Surrogate-model predictions

beta-Si3N4 in P63/m, Ca on Si's site next to Y on Si's site by ML-predicted DFT-HSE06 (remark: shallow levels aren't counted) -> transition level below conduction band (0/-1) 4.66 eV
gallium(III) arsenide (GaAs), Cl–Zn complex (Cl$_{As}$–Zn$_{Ga}$) by ML-estimated DFT-HSE06 (remark: shallow levels aren't counted) -> transition level below conduction band (+1/-1) 0.07 eV
aluminium nitride (AlN), Sn–Zn complex (Sn$_{Al}$–Zn$_{Al}$) by ML-estimated DFT-HSE06 (remark: shallow levels aren't counted) -> transition level below conduction band (0/-2) 0.63 eV
m-hafnium dioxide, K–P complex (K$_{Hf}$–P$_{Hf}$) by ML-predicted DFT-HSE06 (remark: shallow levels aren't counted) -> transition level below conduction band (0/-2) 3.92 eV
rutile titania in P4$_{2}$/mnm, F–N complex (F$_{O}$–N$_{O}$) by surrogate DFT-HSE06 (remark: shallow levels aren't counted) -> transition level below conduction band (0/-1) 0.2 eV
zinc-blende InP in F-43m, Al on In's site next to interstitial H by surrogate DFT-HSE06 (remark: shallow levels aren't counted) -> transition level below conduction band (+1/-1) 0.05 eV
wurtzite beryllia, Si–Zr complex (Si$_{O}$–Zr$_{Be}$) by ML-DFT-HSE06 (remark: shallow levels aren't counted) -> transition level below conduction band (+5/+4) 8.32 eV
wurtzite GaN in P63mc, interstitial Co next to interstitial F by surrogate DFT-HSE06 (remark: shallow levels aren't counted) -> transition level below conduction band (+1/0) 1.32 eV
monoclinic ZrO2 in P21/c, Ca on Zr's site next to interstitial Li by estimated DFT-HSE06 (remark: shallow levels aren't counted) -> transition level below conduction band (+1/-1) 4.13 eV
gallium(III) phosphide (GaP), Nb–H complex (Nb$_{Ga}$–H$_{i}$) by ML-predicted DFT-HSE06 (remark: shallow levels aren't counted) -> transition level below conduction band (+3/+2) 2.13 eV
4H-SiC in P63mc, interstitial F next to interstitial Ni by estimated DFT-HSE06 (remark: shallow levels aren't counted) -> transition level below conduction band (0/-1) 1.5 eV
diamond-cubic Ge in Fd-3m, N on Ge's site next to interstitial C by estimated DFT-HSE06 (remark: shallow levels aren't counted) -> transition level below conduction band (+1/0) 0.62 eV
β-Ga2O3 in C2/m, Li on Ga's site next to interstitial F by ML-predicted DFT-HSE06 (remark: shallow levels aren't counted) -> transition level below conduction band (+1/0) 3.14 eV